{"compound": "YB12/AlGaSb2(110) Schottky junction", "method": "ML-DFT-r2SCAN", "specific interfacial energy [J m⁻²]": 1.36}
{"compound": "CuGa2Al5", "space_group": "Cmcm", "method": "ML-DFT-r2SCAN", "estimated VBM–CBM gap [eV]": 0.00}
{"compound": "NaCrF4", "space_group": "P21/c", "system": "(11-1) surface", "method": "ML-r2SCAN+U+rVV10", "surface energy γ [J m⁻²]": 0.66}
{"compound": "P2 Se6 Sr2", "space_group": "R-3", "method": "ML-DFT-HSE06", "estimated VBM–CBM gap [eV]": 3.06}